Output of a DFT surrogate (not first-principles results)

At the ML-DFT (r2SCAN) level, MnCo10Al9(211) (P1, No. 1) shows a vacuum work function of 4.59 eV.